Surrogate-model predictions

According to ML-r2SCAN+rVV10, TiGa3(101) [I4/mmm] deposited on Ni3P(101) [I-4] has a W_sep of 3.45 J m⁻².
At the ML-r2SCAN+rVV10 level, MnIr(112) [P4/mmm] deposited on W(110) [Im-3m] shows a W_sep of 4.74 J m⁻².
At the ML-r2SCAN+rVV10 level, Hf5Si3(10-10) [P63/mcm] deposited on Bi2SiO5(110) [Cmc21] (remark: this method failed a lab check: work of separation) shows a W_sep of 3.42 J m⁻².
At the ML-r2SCAN+rVV10 level, P6/mmm TaB2(0001) on P6/mmm ZrB2(10-11) shows a W_sep of 4.64 J m⁻².
According to ML-r2SCAN+rVV10, I4/mmm MoSi2(110) on Pmmn Cu3Al(100) has a W_sep of 3.46 J m⁻².
According to ML-r2SCAN+rVV10, WC(10-10) [P-6m2] deposited on Cr3Si(100) [Pm-3n] has a W_sep of 4.99 J m⁻².
According to ML-r2SCAN+rVV10, Nb2B3(010) [Cmcm] deposited on GaAs(110) [F-43m] (remark: this method failed a lab check: work of separation) has a W_sep of 2.6 J m⁻².
According to ML-r2SCAN+rVV10, Co2MnSi(111) [Fm-3m] deposited on SiTe2(0001) [P-3m1] has a W_sep of 2.88 J m⁻².
At the ML-r2SCAN+rVV10 level, V(100) [Im-3m] deposited on ZrAl3(001) [I4/mmm] shows a W_sep of 3.69 J m⁻².
At the ML-r2SCAN+rVV10 level, ZnWO4(010) [P2/c] deposited on LaVO4(010) [P21/c] shows a W_sep of 0.6 J m⁻².
At the ML-r2SCAN+rVV10 level, Hf2Si(211) [I4/mcm] deposited on NiB(010) [Cmcm] shows a W_sep of 3.76 J m⁻².
At the ML-r2SCAN+rVV10 level, NaCl(100) [Fm-3m] deposited on PbTi3O7(001) [P21/m] shows a W_sep of 0.41 J m⁻².